Properties predicted by machine learning for real and hypothetical materials (not simulated directly).

* O-terminated diamond(110)/TiPt$_{8}$ interface: ML-r2SCAN with HSE06 band edges (remark: this method failed a lab check) electron barrier 3.48 eV
* 6H-SiC(0001)/TaB$_{2}$ interface: ML-r2SCAN with HSE06 band edges (remark: this method failed a lab check) electron barrier 0.07 eV
* BaSi6 on Si(001), with segregated Al: ML-r2SCAN with HSE06 band edges (remark: this method failed a lab check) electron barrier 0.65 eV
* AlGaN$_{2}$(0001)/TaTe$_{2}$ interface: ML-r2SCAN with HSE06 band edges (remark: this method failed a lab check) electron barrier 0.85 eV